Machine-learning estimates, not calculations

formula	theory	remark	W_sep [J/m²]
P-6m2 TaN(11-20) on I41/amd HfSiO4(101)	estimated r2SCAN+rVV10	this method failed a lab check: work of separation	2.5
ZrTe (10-10) on LaCd (110)	estimated r2SCAN+rVV10	-	1.4
Ta5Si3 (211) on RbO (011)	estimated r2SCAN+rVV10	this method failed a lab check: work of separation	0.9
P4/mmm Ba2Nb5O9(001) on Pnma Ca2Ge(100)	estimated r2SCAN+rVV10	this method failed a lab check: work of separation	1.8
YGe3 (010) on Zr (0001)	estimated r2SCAN+rVV10	-	4.2
CdBr2 (0001) on ZrSe2 (0001)	estimated r2SCAN+rVV10	-	0.2
Pm-3n Nb3Pt(110) on Pm-3m LaPb3(100)	estimated r2SCAN+rVV10	-	2.6
ScSe (100) on Bi2TeO5 (100)	estimated r2SCAN+rVV10	this method failed a lab check: work of separation	1
Fm-3m ScS(100) on I4/mmm Ca4As2O(001)	estimated r2SCAN+rVV10	this method failed a lab check: work of separation	0.5
WSi2 (001) on Y2C3 (100)	estimated r2SCAN+rVV10	-	2.3
Ba3MgNb2O9 (01-11) on TlCl (110)	estimated r2SCAN+rVV10	-	0.7
BaZnOS (010) on RbLaS2 (10-14)	estimated r2SCAN+rVV10	-	0.4